Estimated by a model fitted to DFT

Within ML-estimated HSE06, Ti on Hf's site next to W on Hf's site in polar orthorhombic HfO2 is found to have a stabilization energy of the pair in Ti_Hf(0) + W_Hf(+2) → Ti_Hf–W_Hf(+2) of 0.29 eV.
The nearest-neighbour pair of substitutional Y on the Ga site and the Sn-on-Ga substitution in wurtzite GaN was studied in estimated HSE06, where its binding energy for Sn_Ga(+1) + Y_Ga(0) → Sn_Ga–Y_Ga(+1) equals -0.03 eV.